amorphous Mg63Ta23La14 oxynitride with 9% N
functional: ML-HSE06
remark: a learned potential made the glass
estimated electronic band gap taking tail states into account: 4.4 eV

amorphous Si52La48 oxide
functional: ML-HSE06
remark: a learned potential made the glass
estimated electronic band gap taking tail states into account: 5.7 eV